At the ML-DFT-r2SCAN level, Li₂AgAs(100) surface [Cmcm, no. 63] shows a directionally averaged tensile surface stress of 0.30 N/m.
According to ML-DFT-HSE06, Ra₂Al₃SiO₁₀ [Cmce, no. 64] has an estimated lowest direct bandgap of 1.66 eV.
At the ML-DFT-r2SCAN level, Th₆Pt₄Sn₃ [I4/mcm, no. 140] shows an imaginary dielectric function ε2 (interband only) at 0.75 eV of 49.2.
At the ML-r²SCAN with spin–orbit coupling level, CsYS₄ [P4/nbm, no. 125] shows a VB spin splitting of 0.00 meV.
At the ML-DFT-r2SCAN level, Bi₂SO₅(110) surface [Cmc2₁, no. 36] shows a directionally averaged tensile surface stress of -0.14 N/m.
At the ML-DFT-HSE06 level, FrFe(CO₃)₂ [C2/c, no. 15] shows an estimated SOC-corrected minimum direct gap of 3.50 eV.
According to ML-DFT-r2SCAN, TlAlO₂ [Pna2₁, no. 33] (for T = 300 K) has a median MFP of heat-carrying phonons of 2.26 nm.
According to ML-r²SCAN+U, BiTiO₃(1̄12) surface [P1̄, no. 2] has an estimated energy gap at the surface of 0.75 eV.